Surrogate-model predictions

When aluminum(111) in contact with gallium oxide (11−20) (corundum structure) is calculated with surrogate r²SCAN+rVV10 (remark: this method failed a lab check: a work of adhesion's change between two substrates), the separation work is 1.83 J/m2. When InGaSb2(112) [zincblende (110)] on top of Na3OCl(110) is calculated with surrogate r²SCAN+rVV10, the ideal work of separation (W_sep) is 0.96 J/m2. We ran surrogate r²SCAN+rVV10 on hafnium diselenide (0001) on top of Ag2GeS3(010) and found that its ideal work of separation (W_sep) is 0.29 J/m2. We ran surrogate r²SCAN+rVV10 on dititanium nitride (210) on top of molybdenum phosphide (10-10) and found that its ideal work of separation (W_sep) is 3.71 J/m2. We ran surrogate r²SCAN+rVV10 on barium trisulfide (100) on top of cubic cadmium sulfide (111)A and found that its ideal work of separation (W_sep) is 0.84 J/m2. When MgPd(110) on top of tetragonal germanium dioxide (101) is calculated with surrogate r²SCAN+rVV10 (remark: this method failed a lab check: work of separation), the ideal work of separation (W_sep) is 2.21 J/m2. When nickel monoboride (010) on top of copper indium oxide (01-12) is calculated with surrogate r²SCAN+rVV10 (remark: this method failed a lab check: work of separation), the ideal work of separation (W_sep) is 1.43 J/m2. When trinickel silicide (111) on top of cubic boron nitride (111)B is calculated with surrogate r²SCAN+rVV10 (remark: this method failed a lab check: work of separation), the ideal work of separation (W_sep) is 3.05 J/m2. We ran surrogate r²SCAN+rVV10 on CaZnF4(112) on top of thallium bismuth sulfide (0001) and found that its ideal work of separation (W_sep) is 0.27 J/m2. We ran surrogate r²SCAN+rVV10 on α-W(110) on top of lanthanum disilicate (001) (remark: this method failed a lab check: work of separation) and found that its ideal work of separation (W_sep) is 1.39 J/m2. We ran surrogate r²SCAN+rVV10 on trinickel boride (011) on top of YIr2(110) and found that its ideal work of separation (W_sep) is 5.06 J/m2. When P63/mcm Zr5Si3(0001) on Fm-3m Ir(111) is calculated with surrogate r²SCAN+rVV10, the ideal work of separation (W_sep) is 4.92 J/m2. We ran surrogate r²SCAN+rVV10 on Cmcm ZrSi(001) on I-42d AgGaSe2(101) (remark: this method failed a lab check: work of separation) and found that its ideal work of separation (W_sep) is 1.49 J/m2. When silver molybdate (111) on top of platinum tetrafluoride (110) is calculated with surrogate r²SCAN+rVV10, the ideal work of separation (W_sep) is 1.36 J/m2. When copper(100) on top of zirconium tritelluride (001) is calculated with surrogate r²SCAN+rVV10, the ideal work of separation (W_sep) is 1.28 J/m2. We ran surrogate r²SCAN+rVV10 on P63/mmc Ti(10-11) on Fdd2 Y3Ge5(001) and found that its ideal work of separation (W_sep) is 3.44 J/m2. When nickel monoaluminide (110) in contact with tantalum monoboride (101) (CrB structure) is calculated with surrogate r²SCAN+rVV10 (remark: this method has passed no lab check, and failed one on pairs that react), the separation work is 3.5 J/m2. We ran surrogate r²SCAN+rVV10 on palladium monotelluride (10-10) on top of rubidium hexachlorostannate (110) (remark: this method failed a lab check: work of separation) and found that its ideal work of separation (W_sep) is 0.2 J/m2. When P21/m MoTe2(001) on I41/amd LuVO4(100) is calculated with surrogate r²SCAN+rVV10 (remark: this method failed a lab check: work of separation), the ideal work of separation (W_sep) is 0.38 J/m2. When Cmcm HfGe2(001) on I4/mcm CuAl2(101) is calculated with surrogate r²SCAN+rVV10, the ideal work of separation (W_sep) is 2.05 J/m2. When Sc(0001) on Al-ended Ti2AlN(0001) (211 MAX structure) is calculated with surrogate r²SCAN+rVV10 (remark: this method has passed no lab check, and failed one on pairs that react), the separation work is 3.01 J/m2. We ran surrogate r²SCAN+rVV10 on Ru5Si3(010) on top of lithium(110) and found that its ideal work of separation (W_sep) is 2.57 J/m2. We ran surrogate r²SCAN+rVV10 on Fm-3m TiC(100) on F-43m YNiSb(110) (remark: this method failed a lab check: work of separation) and found that its ideal work of separation (W_sep) is 1.93 J/m2. We ran surrogate r²SCAN+rVV10 on P63/mmc Ti2GaC(0001) on Pm-3m PdCu3(110) and found that its ideal work of separation (W_sep) is 4.25 J/m2. We ran surrogate r²SCAN+rVV10 on cobalt aluminide (110) in contact with barium fluoride (110) (fluorite structure) (remark: this method failed a lab check: a work of adhesion's change between two substrates) and found that its separation work is 0.46 J/m2. We ran surrogate r²SCAN+rVV10 on Pt2B(0001) on top of cesium germanium iodide (11-20) (remark: this method failed a lab check: work of separation) and found that its ideal work of separation (W_sep) is 1.13 J/m2. When rubidium bromide (110) on top of lanthanum yttrium oxide (001) is calculated with surrogate r²SCAN+rVV10, the ideal work of separation (W_sep) is 0.5 J/m2. When yttrium antimonide (100) on top of hafnium diboride (10-11) is calculated with surrogate r²SCAN+rVV10, the ideal work of separation (W_sep) is 2.16 J/m2. We ran surrogate r²SCAN+rVV10 on Ti3AlC(100) on top of thorium tetrachloride (001) (remark: this method failed a lab check: work of separation) and found that its ideal work of separation (W_sep) is 1 J/m2. We ran surrogate r²SCAN+rVV10 on Fm-3m TaC(100) on C2/c BiO2(111) (remark: this method failed a lab check: work of separation) and found that its ideal work of separation (W_sep) is 3.6 J/m2. When LaZn(100) on top of TmNiSb(110) is calculated with surrogate r²SCAN+rVV10 (remark: this method failed a lab check: work of separation), the ideal work of separation (W_sep) is 2.21 J/m2. When PdHg(101) on top of titanium trialuminide (112) is calculated with surrogate r²SCAN+rVV10, the ideal work of separation (W_sep) is 2.81 J/m2.